crystal, space group, functional, G [GPa]
Si3P4, P-43m, ML-r2SCAN meta-GGA, 59
tetragonal IrPd₁₂Pt₃, #123, ML-r2SCAN meta-GGA, 62
In2C3Ge3, P-3m1, ML-r2SCAN+rVV10, 51
monoclinic SrSnAl, #12, ML-r2SCAN meta-GGA, 27
MgAl4O7, Pnma, ML-r2SCAN meta-GGA, 42
cubic MgSe₂O₇, #198, ML-r2SCAN meta-GGA, 22
orthorhombic Na₂TlCl₅, #62, ML-r2SCAN+rVV10, 11
monoclinic Be₂Ge₂As₃P, #5, ML-r2SCAN meta-GGA, 61
monoclinic SrSiO₂(OH)₂, #9, ML-r2SCAN meta-GGA, 38
orthorhombic MgNiPd₂Sb₂, #24, ML-r2SCAN+rVV10, 31
monoclinic AgCd₂InS₄, #8, ML-r2SCAN+rVV10, 14
orthorhombic Sr₇GeN₆, #60, ML-r2SCAN meta-GGA, 39